# Surrogate-model predictions for materials that may not exist

With ML-DFT (r2SCAN), we obtain for PdInF5 [C222_1, orthorhombic] a cohesive energy including spin-orbit coupling of 3.71 eV/atom.
Calculations on Cs2Sr2BiAs [P4mm] with ML-r²SCAN+rVV10 yield a cohesive energy including spin-orbit coupling of 2.67 eV/atom.
Calculations on La4GaCBi [Cmcm] with ML-DFT (r2SCAN) yield a cohesive energy including spin-orbit coupling of 4.59 eV/atom.
With ML-DFT (r2SCAN), we obtain for Ti3GeTe6Se2 [P4/nmm] a cohesive energy including spin-orbit coupling of 3.59 eV/atom.
Calculations on Hf2TaW3 [P-3m1] with ML-DFT (r2SCAN) yield a cohesive energy including spin-orbit coupling of 7.06 eV/atom.
With ML-r²SCAN+rVV10, we obtain for CdIn2SnSb4 [I-42m, tetragonal] a cohesive energy including spin-orbit coupling of 2.68 eV/atom.
Calculations on Cs2H6UO6Cl2 [P2_1/c, monoclinic] with ML-DFT (r2SCAN) yield a cohesive energy including spin-orbit coupling of 4.22 eV/atom.
Calculations on Rh2MgPt4Ga [P4/mmm, tetragonal] with ML-DFT (r2SCAN) yield a cohesive energy including spin-orbit coupling of 4.92 eV/atom.
Calculations on Hf5Mg [P-62m] with ML-DFT (r2SCAN) yield a cohesive energy including spin-orbit coupling of 5.23 eV/atom.
Calculations on K2TeSe3 [P21/c] with ML-r²SCAN+rVV10 yield a cohesive energy including spin-orbit coupling of 2.80 eV/atom.
With ML-r²SCAN+rVV10, we obtain for V6SnRhS16 [P-1] a cohesive energy including spin-orbit coupling of 4.52 eV/atom.
With ML-r²SCAN+rVV10, we obtain for NaCAs [R3m, rhombohedral] a cohesive energy including spin-orbit coupling of 3.96 eV/atom.
With ML-DFT (r2SCAN), we obtain for Ba4Ga2RuSbO12 [C2/m, monoclinic] a cohesive energy including spin-orbit coupling of 5.19 eV/atom.
With ML-DFT (r2SCAN), we obtain for Cs3NaHg2F9 [P-3m1, trigonal] a cohesive energy including spin-orbit coupling of 3.14 eV/atom.
With ML-r²SCAN+rVV10, we obtain for BaAcAuBi3 [Cm] a cohesive energy including spin-orbit coupling of 3.47 eV/atom.
Calculations on AuClO2 [P2/c] with ML-DFT (r2SCAN) yield a cohesive energy including spin-orbit coupling of 2.66 eV/atom.
With ML-r²SCAN+rVV10, we obtain for C12H14Cl2S [P2/m, monoclinic] a cohesive energy including spin-orbit coupling of 4.63 eV/atom.
Calculations on SrAu6Al4 [P-6m2, hexagonal] with ML-DFT (r2SCAN) yield a cohesive energy including spin-orbit coupling of 3.96 eV/atom.
With ML-DFT (r2SCAN), we obtain for Ca3In12Al [P4/mmm] a cohesive energy including spin-orbit coupling of 2.56 eV/atom.
Calculations on Hf4Zr2SiO [Pn-3, cubic] with ML-DFT (r2SCAN) yield a cohesive energy including spin-orbit coupling of 6.27 eV/atom.
Calculations on GaGe14Sb [I4, tetragonal] with ML-DFT (r2SCAN) yield a cohesive energy including spin-orbit coupling of 3.58 eV/atom.
Calculations on Sr2SnC3 [Pmmm, orthorhombic] with ML-r²SCAN+rVV10 yield a cohesive energy including spin-orbit coupling of 5.31 eV/atom.
With ML-r²SCAN+rVV10, we obtain for Mg2Cr2S5 [P-6m2, hexagonal] a cohesive energy including spin-orbit coupling of 4.10 eV/atom.
Calculations on Ta2Hg3PdAu16 [Pm-3m] with ML-DFT (r2SCAN) yield a cohesive energy including spin-orbit coupling of 3.54 eV/atom.